Estimated by a model fitted to DFT

Task: estimate the estimated HSE06 result for La on Hf's site next to interstitial vanadium (V, which isn't a vacancy) in HfO2 in Pca21.
Answer: complex binding energy (energy released on pairing) for EF at the CBM 0.09 eV

Task: estimate the ML-predicted HSE06 result for Sn substituting for Al immediately neighbouring substitutional Ti on the Al site in α-Al2O3.
Answer: binding energy (positive if they attract) (Sn_Al(0) + Ti_Al(0) → Sn_Al–Ti_Al(0)) 0.56 eV